Compound  Symmetry  Functional  Electron band mass [mₑ]
TaNaN2  Pna21, orthorhombic  ML-r²SCAN  1.17
InUCl6  R-3  ML-r²SCAN+U  13.6
Al3SiCN3  Cmc21  ML-r²SCAN  0.41
GdPS  Pnma, orthorhombic  ML-r²SCAN+rVV10  0.35
HfAuNaO3  P21/c, monoclinic  ML-r²SCAN  0.77
Rb2RhI6O18  R-3, rhombohedral  ML-r²SCAN  18.4
SnPbP4N8  Pc, monoclinic  ML-r²SCAN+rVV10  1.02
H22C22N10Cl4O7  R-3m, rhombohedral  ML-r²SCAN+rVV10  9.1
GaOCl  Pmn21, orthorhombic  ML-r²SCAN+rVV10  0.39
Rb3TmB2W6O24  P-3m1, trigonal  ML-r²SCAN  2.8
La2TiP2N6  R-3m  ML-r²SCAN  1.14
CoTiLa2Ge2Se3S6  P2/c, monoclinic  ML-r²SCAN+rVV10  5.4
Cs2SrC2O6  R-3m, rhombohedral  ML-r²SCAN  0.72
DyV3Bi2Mo3O21  C2/c  ML-HSE06 with spin-orbit coupling where it matters, over all directions  3.5
Ti8Na8S31  P1, triclinic  ML-r²SCAN+rVV10  4.5
MgGe2S4  Pnma, orthorhombic  ML-r²SCAN+rVV10  0.67
In2ScLu2AcF18  R-3, rhombohedral  ML-r²SCAN  0.67
Rh2Zn3Mg3OF16  R3m, rhombohedral  ML-r²SCAN  4.6
RbPF6  R-3, rhombohedral  ML-r²SCAN  0.61
Mn2P4O13  P21/c, monoclinic  ML-r²SCAN+U  7.8
Pd2ZnF6  P42/mnm, tetragonal  ML-r²SCAN  3.2
C12H14BaN4O7S  P-1  ML-r²SCAN+rVV10  9.5
AgCa2RhO4  Cmmm  ML-r²SCAN  0.89
Nb3InO9  Cc, monoclinic  ML-r²SCAN+rVV10  1.33